Machine-learning estimates for possibly hypothetical materials (not simulated directly):

compound	symmetry	theory	E$_{f}$ [eV per atom]
W$_{2}$Cu$_{3}$Zn$_{2}$	Fm$\bar{3}$m	ML-r²SCAN+rVV10	0.15